ZnAg7Mg2Sb2(010) slab in Cmmm, #65; ML-r²SCAN; energy of oxygen adsorption with the regularized-restored SCAN (r²SCAN) functional 0.70 eV
Tm6Sc4P5Pd5(40-1) slab in C2/m, #12; ML-r²SCAN; energy of hydrogen adsorption with the regularized-restored SCAN (r²SCAN) functional -0.98 eV